Rough figures, taken from calculations and perturbed at random

We ran approximate HSE06 on a Be atom occupying a Ga site paired with Si at an As site in zinc-blende GaAs and found that its location of ε(-1/-2) above the valence band edge is 0.37 eV. When P on the Te sublattice and substitutional P on the Te site on neighbouring sites in zinc-blende CdTe is calculated with approximate HSE06 (remark: a lower state of P_Te–P_Te(+1) may be missing), the ε(+2/+1) − E_V is 0.01 eV.